Surrogate-model predictions

Task: estimate the ML-estimated hybrid DFT (HSE06) result for vanadium migration by the interstitial mechanism in GeO2 in P42/mnm (rutile, charge 0).
Answer: migration barrier 0.86 eV